Approximate values from a learned model for known or invented materials.

1. RuAl(110)–1L PtSe2 interface: ML-r²SCAN+rVV10 ideal work of separation (unrelaxed) 1.81 J/m2